Estimates, from a fitted model

Table. ML-estimated Debye temperature [K].
K2Cr2.55V0.45As3 is 221
Au0.2Pd0.8Te2 is 205
Si2Mn is 729
La3S3O2 is 297
NaMn3Ru4S12 is 312
Nb0.61Mo0.39B2 is 816
ScMgSi is 502
Mn0.9Pd0.1 is 395